Q: What does ML-r2SCAN give for LaCu3 (Pm-3m)?
A: The phonon-limited resistivity at 300 K is 29 μΩ cm.

Q: What does ML-PBEsol give for Ag1 Au1 Ba1 Sn2 (I4̄m2)?
A: The phonon-limited resistivity at 300 K is 19 μΩ cm.